ML estimates:

Calculations on monoclinic CaMgGa3Si3Sn2Se9 (P21/c, no. 14) with ML-r²SCAN yield an estimated least direct gap of 0.93 eV.